Machine-learning estimates for materials that may not exist

| Crystal | Method | Remark | Result |
|---|---|---|---|
| Si0.52Sr0.48O0.995N0.35 glass | ML-DFT-r2SCAN | a learned potential made the glass | estimated band gap Eg including band-tail states 3.06 eV |
| Sb24Ge29Se39S8 glass | ML-DFT-HSE06 | a learned potential made the glass | estimated bandgap without tail states 1.65 eV |